# A fitted model's guesses for known or invented materials (not first-principles results)

At the ML-DFT (r2SCAN) level, Ge and Sb on each other's sites in Sb7Ge3 (P63mc) (charge: 0) shows a formation energy of a close antisite pair of 0.27 eV.
At the ML-DFT (r2SCAN) level, Ti and W on each other's sites in TiW5Ge2 (P-6) (charge: 0) shows a formation energy of a close antisite pair of -0.32 eV.
At the ML-DFT (r2SCAN) level, the Al–Sr exchange defect in Al2S4Sr (No. 97) (charge: 0) shows a formation energy of a close antisite pair of 4.61 eV.
At the ML-DFT (r2SCAN) level, Pb and Y on each other's sites in Y3Ni6Pb5 (Immm) (charge: 0) shows a formation energy of a close antisite pair of 1.28 eV.